Surrogate-model predictions

When the Mo_Hf-V_O complex in polar orthorhombic HfO2 is calculated with surrogate HSE06 (remark: shallow levels aren't counted), the -4/-6 level, VBM-referenced is 5.89 eV.